Surrogate-model predictions for real and hypothetical materials (not calculations):

We ran ML-r2SCAN+rVV10 on amorphous Zr89Na11 oxynitride with 74% N (remark: a learned potential made the glass) and found that its density is 5.31 g/cm^3.
When amorphous Si81Mg19 oxide is calculated with ML-r2SCAN+rVV10 (remark: a learned potential made the glass), the density is 2.37 g/cm^3.
When Ti–Ge–Sb–Te glass (7 at.% Ti, 8 at.% Ge, 17 at.% Sb and 68 at.% Te) is calculated with ML-r2SCAN+rVV10 (remark: a learned potential made the glass), the density is 5.62 g/cm^3.
When amorphous Sb20Ge5Se75 is calculated with ML-r2SCAN+rVV10 (remark: a learned potential made the glass), the density is 4.77 g/cm^3.
When Cu–Fe–Al–P glass (60 at.% Cu, 18 at.% Fe, 17 at.% Al and 5 at.% P) is calculated with ML-r2SCAN (remark: a learned potential made the glass), the density is 7.32 g/cm^3.
When amorphous Fe57Si14B11Ni18 is calculated with ML-r2SCAN (remark: a learned potential made the glass), the density is 7.21 g/cm^3.
We ran ML-r2SCAN+rVV10 on Ge–Si–Te–S glass (28 at.% Ge, 14 at.% Si, 49 at.% Te and 9 at.% S) (remark: a learned potential made the glass) and found that its density is 4.68 g/cm^3.
We ran ML-r2SCAN+rVV10 on SiBON glass (26.8 at.% Si, 8.9 at.% B, 58.4 at.% O and 5.8 at.% N) (remark: a learned potential made the glass) and found that its density is 2.17 g/cm^3.